Crystal & Space group & Theory & Remark & Result \\
\hline
CuPt3O4 & Pm-3n, No. 223 & ML-r2SCAN & - & formation energy per atom -0.5 eV per atom \\
BiInO3/NaSbO3 heterojunction, (001) orientation, at the in-plane lattice constant of Ba0.5Sr0.5ZrO3 & - & an ML model of a dielectric-dependent hybrid + spin-orbit coupling & this method failed a lab check & valence band discontinuity ΔEv (positive if higher in the first layer) 1.0 eV \\